Formula	Space group	Theory	Result
Ca2InBi3Te3WO8	C2/m	ML-r2SCAN	electronic permittivity by r2SCAN 9
sodium aluminum iron fluoride Na2Al2FeF15	#12	ML-HSE06	electronic permittivity 2.1
sodium magnesium hafnium telluride Na2MgHfTe4	#10	ML-r2SCAN	electronic permittivity by r2SCAN 8
Mg2Mn3Al4Ag4O16	R32	ML-HSE06, on the structure from r²SCAN+U+rVV10	electronic permittivity 4.8
barium radium tantalum oxide BaRaTa4O12	#74	ML-HSE06	electronic permittivity 4.5
Sr2ZnSiS5	Cmc21	ML-HSE06	electronic permittivity 4.9
sodium bismuth aluminum telluride NaBiAlTe3	#75	ML-r2SCAN	electronic permittivity by r2SCAN 9
Fr2SmReP7N5	#1	ML-r2SCAN	electronic permittivity by r2SCAN 5.5
calcium iron tantalum nitride Ca2Fe2TaN5	#12	ML-r²SCANh	electronic permittivity 9
Cd8Se7O	F-43m	ML-r2SCAN	electronic permittivity by r2SCAN 6.9
SrB2O4	#14	ML-HSE06	electronic permittivity 2.9
Ag3AsS4	#4	ML-r2SCAN	electronic permittivity 7.3